In place of calculations or measurements, all entries below give a machine-learned model's estimate of what the named method would yield. Some random noise has been added.

We consider Co on In's site next to Si on Ga's site in CuAu-I ordered InGaAs2 (P-4m2, an ordered alloy), for which the ML-HSE binding energy of the complex for neutral defects (> 0 is attractive) is 0.1 eV.
In the case of the complex formed by Pd in an interstitial position and a Sb dopant on a N site (Pd(i)–Sb(N)) in c-boron nitride, the complex binding energy (neutral pair from neutral constituents, isolated defects minus complex) from ML-HSE is 2.1 eV.
Using ML-HSE, we find that the Eb (neutral pair from neutral constituents, positive if bound) for Re on N's site next to Se on O's site in Si2N2O (Cmc21) is about 0.8 eV.
Based on ML-HSE, the pair binding energy (> 0 is attractive) for neutral defects for a complex of an O substitutional on Te and the Cu interstitial in ZnTe is estimated at 0.9 eV.
The ML-HSE number for the E_bind for neutral defects (positive if bound) of a Ta interstitial defect paired with a F interstitial defect in InP is 1.93 eV.
The ML-HSE data give the binding energy (positive if they attract) (between neutral defects) for Mo on B's site next to interstitial Ag in h-BN (P63/mmc) as 1.8 eV.
ML-HSE | the complex formed by Zr in an interstitial position and a Cl dopant on an O site in cubic Sc2O3 (Ia-3, cubic) | complex binding energy for neutral defects (positive = bound) | about -1.3 eV
Q: What is the ML-HSE Eb (neutral defects, > 0 is attractive) for Se-site Br next to Ti in an interstitial position (Br_Se–Tiᵢ) in 2H-Se₂W? A: 0.3 eV.
In ML-HSE, the association energy for neutral defects (> 0 is attractive) associated with a pair made of a platinum-for-aluminum substitution and an arsenic-for-nitrogen substitution in wurtzite AlN (P6_3mc, #186) is 2.2 eV.
ML-HSE E_bind (neutral pair from neutral constituents, isolated defects minus complex) for H on O's site next to Sb on Zn's site in InGaZnO4 (P2/m, an ordered alloy): about 2.6 eV.
The predicted binding energy (positive if they attract) (between neutral defects) for the Na_In–Wᵢ complex in InP, using ML-HSE, is 2.40 eV.
ML-HSE complex binding energy (neutral pair from neutral constituents, isolated defects minus complex) for the O_{i}–Pd_{i} center in rhombohedral perovskite lanthanum aluminate: 2.50 eV.
[ML-HSE] The pairing energy for neutral defects (positive means attraction) for Co on Ga's site next to Sr on Ga's site in CuAu-I ordered InGaAs2 (P-4m2, an ordered alloy) is 0.8 eV.
ML-HSE puts the binding energy for neutral pair from neutral constituents (isolated defects minus complex) for the In-Sn pair (In_Mo–Sn_Mo) in 2H-molybdenum disulfide at 0.4 eV.
The value we adopt for the ML-HSE complex binding energy (neutral defects, isolated defects minus complex) of a pair made of a chlorine interstitial defect and silver at the aluminum position in corundum (Al2O3) is 2.2 eV.
